Surrogate-model predictions

YF3 in Pnma, N migration by the vacancy mechanism, orthorhombic, on F's site, paired with a vacancy of F, charge -1 by ML-predicted r2SCAN meta-GGA -> migration barrier 0.87 eV